Machine-learning estimates, not calculations

Q: What does ML-predicted r²SCAN+rVV10 give for a cubic chromium(100)/hexagonal molybdenum phosphide (10-10) junction?
A: The interface separation energy is 3.68 J/m².

Task: estimate the ML-predicted r²SCAN+rVV10 result for a hexagonal zirconium monotelluride (10-11)/cubic trinickel silicide (100) junction.
Answer: interface separation energy 3.61 J/m²